Machine-learning estimates, not calculations

- cubic Nb(110)/cubic Ni₃Si(110): surrogate r2SCAN+rVV10 work of separation 4.64 J/m²
- cubic GeTe(111)/hexagonal CdSe(0001)A: surrogate r2SCAN+rVV10 work of separation 0.51 J/m²
- cubic LaSb(100)/cubic ScN(100): surrogate r2SCAN+rVV10 (remark: this method failed a lab check: work of separation) work of separation 0.85 J/m²
- tetragonal CuAl₂(101)/orthorhombic CrB(111): surrogate r2SCAN+rVV10 work of separation 3.07 J/m²
- Cu₃Au(111) coating on aluminium diboride-type MgB₂(101̄1): surrogate r2SCAN+rVV10 (remark: this method has passed no lab check, and failed one on pairs that react) work of separation 2.68 J/m²
- tetragonal TaMoN(001)/orthorhombic RuAs₂(010): surrogate r2SCAN+rVV10 (remark: this method failed a lab check: work of separation) work of separation 1.55 J/m²
- P63/mcm Zr5Ge3(0001) on P6/mmm NdGa2(0001): surrogate r2SCAN+rVV10 work of separation 2.84 J/m²
- tetragonal CuInSe₂(101)/hexagonal SrIn₂P₂(0001): surrogate r2SCAN+rVV10 work of separation 1.29 J/m²
- rhombohedral Bi(011̄2)/cubic MgO(100): surrogate r2SCAN+rVV10 (remark: this method failed a lab check: work of separation) work of separation 0.32 J/m²
- orthorhombic TaNi₃(010)/cubic HgPo(100): surrogate r2SCAN+rVV10 work of separation 3.16 J/m²
- hexagonal Ti(0001)/orthorhombic Cu₂GeTe₃(101): surrogate r2SCAN+rVV10 work of separation 2.61 J/m²
- tetragonal Nb₅Si₃(101)/monoclinic MoO₂(010): surrogate r2SCAN+rVV10 work of separation 2.78 J/m²